Rough figures, taken from calculations and perturbed at random

## α-quartz O2Si [P3221, No. 154], C–F complex (C_O–F_i)
approximate HSE06 results
remark: C_O–F_i(-3) can rearrange into a lower defect; C_O–F_i(-3) may not be converged; C_O–F_i can rearrange into a lower defect; F_i can rearrange into a lower defect
complex binding energy for (C_O-F_i)[3-] from C_O[2-] + F_i[-] (positive = bound): -1.07 eV

## beta-Ga2O3, Al–Mg complex (Al_Ga–Mg_Ga)
approximate HSE06 results
complex binding energy for neutral pair from neutral constituents (positive = bound): -0.07 eV

## 4H-CSi [P63mc, No. 186], B–C complex (B_Si–C_Si)
approximate HSE06 results
complex binding energy for neutral pair from neutral constituents (positive = bound): 0.93 eV

## O2Ti [I41/amd, No. 141], diffusion of the Sn_Ti-v_Ti complex, anatase, q=-4
approximate r²SCAN results
remark: The r2SCAN search in 96 sites also met a path whose top is at only about 2.1 eV
3D migration energy barrier Em: 2.64 eV

## Si, Au–Bi complex (Au_Si–Bi_Si)
approximate HSE06 results
(0/-) defect level above the top of the valence band: 0.38 eV

## zinc-blende GeSi, As–P complex (As_Si–P_Ge), atomically ordered alloy
approximate HSE06 results
remark: As_Si–P_Ge can rearrange into a lower defect
complex binding energy for (As_Si-P_Ge)[+] from As_Si[+] + P_Ge[+] + e⁻ (positive = bound): -0.23 eV

## TeZn, diffusion of the Cd_Zn-v_Zn complex, q=-2
approximate r²SCAN results
3D migration energy barrier Em: 1.6 eV

## cubic O3Sc2 [Ia-3, No. 206], N–vacancy complex (N_O–v_Sc)
approximate HSE06 results
complex binding energy for (N_O-v_Sc)[0] from N_O[0] + v_Sc[0] (positive = bound): 4.54 eV